## Sr7MgGaSi8N17 [I-42d]
ML-r²SCAN results
volumetric mass density: 4.34 g/cm3